{"compound": "amorphous 36TeO2–36HfO2–28TiO2 (mol%)", "method": "ML-r2SCAN+rVV10", "remark": "a learned potential made the glass", "formation energy per atom [eV/atom]": -2.7}
{"compound": "Ca71Ti29 metallic glass", "method": "ML-r²SCAN", "remark": "a learned potential made the glass", "formation energy per atom [eV/atom]": 0.2}
{"compound": "amorphous 66.7B2O3–26.7BaO–6.7MgO (mol%)", "method": "ML-r2SCAN+rVV10", "remark": "a learned potential made the glass", "formation energy per atom [eV/atom]": -2.7}
{"compound": "a-As74H18C8 (density 2.215 g/cm³)", "method": "ML-r2SCAN+rVV10", "remark": "a learned potential made the glass", "formation energy per atom [eV/atom]": 0.2}
{"compound": "amorphous Nb65B24N11 at 2.664 g/cm³", "method": "ML-r2SCAN+rVV10", "remark": "a learned potential made the glass", "formation energy per atom [eV/atom]": -0.2}
{"compound": "amorphous 41.3In2O3–55.1SiO2–3.6Ga2O3 (mol%)", "method": "ML-r2SCAN+rVV10", "remark": "a learned potential made the glass", "formation energy per atom [eV/atom]": -2.3}
{"compound": "amorphous 37.9In2O3–55.2SnO2–6.9HfO2 (mol%)", "method": "ML-r2SCAN+rVV10", "remark": "a learned potential made the glass", "formation energy per atom [eV/atom]": -1.9}
{"compound": "amorphous Mg72Ti28 oxide", "method": "ML-r2SCAN+rVV10", "remark": "a learned potential made the glass", "formation energy per atom [eV/atom]": -3.1}
{"compound": "amorphous Fe43P40K17 oxide", "method": "ML-r2SCAN+rVV10", "remark": "a learned potential made the glass", "formation energy per atom [eV/atom]": -2.4}
{"compound": "amorphous Sb10Ag18Se53Te19", "method": "ML-r2SCAN+rVV10", "remark": "a learned potential made the glass", "formation energy per atom [eV/atom]": 0.0}
{"compound": "Ta75Al11Ni14 metallic glass", "method": "ML-r²SCAN", "remark": "a learned potential made the glass", "formation energy per atom [eV/atom]": 0.0}
{"compound": "amorphous In14Si86", "method": "ML-r2SCAN+rVV10", "remark": "a learned potential made the glass", "formation energy per atom [eV/atom]": 0.2}
{"compound": "amorphous 26.7Al2O3–26In2O3–47.3ZnO (mol%)", "method": "ML-r2SCAN+rVV10", "remark": "a learned potential made the glass", "formation energy per atom [eV/atom]": -2.2}
{"compound": "amorphous Zr81Co19", "method": "ML-r²SCAN", "remark": "a learned potential made the glass", "formation energy per atom [eV/atom]": 0.0}
{"compound": "amorphous Ge55Te27Se18", "method": "ML-r2SCAN+rVV10", "remark": "a learned potential made the glass", "formation energy per atom [eV/atom]": 0.0}
{"compound": "amorphous C33Si47H20 at 2.476 g/cm³", "method": "ML-r2SCAN+rVV10", "remark": "a learned potential made the glass", "formation energy per atom [eV/atom]": 0.1}
{"compound": "amorphous Ge44S23Te33", "method": "ML-r2SCAN+rVV10", "remark": "a learned potential made the glass", "formation energy per atom [eV/atom]": 0.0}
{"compound": "a-Si95C5 (density 2.423 g/cm³)", "method": "ML-r2SCAN+rVV10", "remark": "a learned potential made the glass", "formation energy per atom [eV/atom]": 0.3}
{"compound": "a-Si35In26Te24Se15", "method": "ML-r2SCAN+rVV10", "remark": "a learned potential made the glass", "formation energy per atom [eV/atom]": -0.1}
{"compound": "a-Ag17Sb2S81", "method": "ML-r2SCAN+rVV10", "remark": "a learned potential made the glass", "formation energy per atom [eV/atom]": 0.1}
{"compound": "amorphous Si44N56 at 2.981 g/cm³", "method": "ML-r2SCAN+rVV10", "remark": "a learned potential made the glass", "formation energy per atom [eV/atom]": -1.0}
{"compound": "a-Sb22Se47Te31", "method": "ML-r2SCAN+rVV10", "remark": "a learned potential made the glass", "formation energy per atom [eV/atom]": 0.0}
{"compound": "W53Cr26Y21 metallic glass", "method": "ML-r²SCAN", "remark": "a learned potential made the glass", "formation energy per atom [eV/atom]": 0.5}
{"compound": "amorphous 77.1In2O3–13.3Ga2O3–9.5GeO2 (mol%)", "method": "ML-r2SCAN+rVV10", "remark": "a learned potential made the glass", "formation energy per atom [eV/atom]": -1.8}